Estimated by a model fitted to DFT

ML-estimated r2SCAN+rVV10 gives SrGd<sub>2</sub>O<sub>4</sub>(001) grown on CaZn<sub>2</sub>P<sub>2</sub>(0001) a W<sub>sep</sub> of 0.74 J/m2.
ML-estimated r2SCAN+rVV10 predicts that MoP<sub>2</sub>(010) grown on MgH<sub>2</sub>(110) (remark: this method failed a lab check: work of separation) has a W<sub>sep</sub> of 0.94 J/m2.
ML-estimated r2SCAN+rVV10 gives HfSiS(001) grown on SrSnO<sub>3</sub>(010) (remark: this method failed a lab check: work of separation) a W<sub>sep</sub> of 0.89 J/m2.
ML-estimated r2SCAN+rVV10 gives ScB<sub>2</sub>(11-20) grown on Ra(110) a W<sub>sep</sub> of 1.65 J/m2.
ML-estimated r2SCAN+rVV10 predicts that ZrRh<sub>3</sub>(110) grown on Sb<sub>2</sub>Se<sub>3</sub>(100) (remark: this method failed a lab check: work of separation) has a W<sub>sep</sub> of 2.36 J/m2.
ML-estimated r2SCAN+rVV10 gives rutile-type MgF<sub>2</sub>(101) with a Zr(0001) overlayer (remark: this method failed a lab check: a work of adhesion's change between two substrates) a W<sub>sep</sub> of 1.17 J/m2.
ML-estimated r2SCAN+rVV10 gives Pm-3m SrMg(100) on P4mm BaTiO3(100) (remark: this method failed a lab check: work of separation) a W<sub>sep</sub> of 2.77 J/m2.
ML-estimated r2SCAN+rVV10 gives Fe<sub>3</sub>Al<sub>2</sub>Si<sub>4</sub>(001) grown on CuSbS<sub>2</sub>(001) (remark: this method failed a lab check: work of separation) a W<sub>sep</sub> of 1.92 J/m2.
ML-estimated r2SCAN+rVV10 gives P63/mmc Zr(0001) on P4/nmm LaSF(001) (remark: this method failed a lab check: work of separation) a W<sub>sep</sub> of 2.15 J/m2.
ML-estimated r2SCAN+rVV10 predicts that Fd-3m NdPt2(100) on P42/mnm V8N(110) has a W<sub>sep</sub> of 4.15 J/m2.
ML-estimated r2SCAN+rVV10 predicts that P6/mmm YB2(10-10) on P4/nmm LaCuOSe(101) (remark: this method failed a lab check: work of separation) has a W<sub>sep</sub> of 2.32 J/m2.
ML-estimated r2SCAN+rVV10 gives MoP(10-10) grown on HoMg(100) a W<sub>sep</sub> of 3.45 J/m2.
ML-estimated r2SCAN+rVV10 predicts that MoN(10-11) grown on ZrTe<sub>5</sub>(021) has a W<sub>sep</sub> of 1.43 J/m2.
ML-estimated r2SCAN+rVV10 gives TiAl<sub>3</sub>(112) grown on SnWO<sub>4</sub>(010) (remark: this method failed a lab check: work of separation) a W<sub>sep</sub> of 0.91 J/m2.
ML-estimated r2SCAN+rVV10 predicts that bcc W(110) grown on AuSn<sub>4</sub>(010) has a W<sub>sep</sub> of 2.76 J/m2.
ML-estimated r2SCAN+rVV10 gives P3121 Te(10-10) on P63/mmc MoSe2(0001) a W<sub>sep</sub> of 0.29 J/m2.
ML-estimated r2SCAN+rVV10 gives TiRe(100) grown on NiAl(110) a W<sub>sep</sub> of 4.21 J/m2.
ML-estimated r2SCAN+rVV10 gives PbTi<sub>3</sub>O<sub>7</sub>(101) grown on CaF<sub>2</sub>(111) a W<sub>sep</sub> of 0.75 J/m2.
ML-estimated r2SCAN+rVV10 gives MoSi<sub>2</sub>(101) grown on Ta(100) a W<sub>sep</sub> of 4.98 J/m2.
ML-estimated r2SCAN+rVV10 predicts that I-42d AgAlS2(101) on R-3m NaInSe2(10-14) has a W<sub>sep</sub> of 0.4 J/m2.
ML-estimated r2SCAN+rVV10 gives Ru<sub>2</sub>B<sub>3</sub>(10-12) grown on IrGe(011) a W<sub>sep</sub> of 3.42 J/m2.
ML-estimated r2SCAN+rVV10 gives Gd<sub>2</sub>BiO<sub>2</sub>(001) grown on MgTe(11-20) (remark: this method failed a lab check: work of separation) a W<sub>sep</sub> of 1.15 J/m2.
ML-estimated r2SCAN+rVV10 gives cubic GeTe(110) grown on AgAlSe<sub>2</sub>(101) a W<sub>sep</sub> of 0.44 J/m2.
ML-estimated r2SCAN+rVV10 predicts that InTe(111) grown on hexagonal Si<sub>3</sub>N<sub>4</sub>(0001) (remark: this method failed a lab check: work of separation) has a W<sub>sep</sub> of 2.02 J/m2.